Approximate values from a learned model (not first-principles results).

NbLi3S4 (P-43m, #215); ML-r2SCAN+rVV10; mean atomic volume: 25.7 Å³/atom
Au2Sr (I4_1/amd, #141); ML-r2SCAN; R(633 nm): 45.9 %